About these data: all values are estimated by a machine-learned model of the named method and are neither calculated nor measured. Some random noise has been added.

Turning to a vacant site bordered by one As in substitutional positions in diamond cubic Si (Fd-3m) after capturing an extra titanium atom between lattice sites (remark: all defects neutral), the surrogate hybrid DFT (HSE06) binding energy of the added interstitial amounts to about 2.9 eV.
Modelling the dopant-decorated vacancy Se3AlV in diamond-cubic Ge (remark: all defects neutral) with surrogate hybrid DFT (HSE06), one finds that the cumulative binding energy is 6.82 eV.
The surrogate hybrid DFT (HSE06) value of the pairing energy (neutral pair from neutral constituents, positive if bound) for a pair made of an interstitial Hf atom and Cd on a lattice site (Hf_{i}–Cd_{Ge}) in diamond-cubic germanium is 2.1 eV.
Property: trap binding energy (last interstitial only, all species neutral, positive if trapped); system: the defect in diamond cubic Si (Fd-3m) made by adding the Zr_i defect to a vacancy whose nearest neighbours include four As; surrogate hybrid DFT (HSE06) value: 1.48 eV.
As for a single SnNV defect in elemental silicon, the total complex binding energy (summed formation energies of the neutral constituents minus that of the neutral cluster) with surrogate hybrid DFT (HSE06) comes out at 3.63 eV.
The entry for the complex formed when a single boron interstitial joins the dopant-decorated vacancy PV in diamond-cubic Ge (Fd-3m) (remark: all defects neutral) records the surrogate hybrid DFT (HSE06) incremental interstitial binding energy as about 5.29 eV.
Evaluating the full dissociation energy (cost of separating the cluster into a vacancy and individual dopants, all neutral) for a dopant-vacancy complex of composition BSiV in diamond-cubic Ge (Fd-3m) with surrogate hybrid DFT (HSE06) gives 0.36 eV.
